Predictions of a model fitted to DFT for materials that may not exist (not simulated directly):

| Compound | Symmetry | Theory | Plasma frequency [eV] |
|---|---|---|---|
| Y16Mg4Ru9Rh3 intermetallic | P4/m | ML-r2SCAN | 2.8 |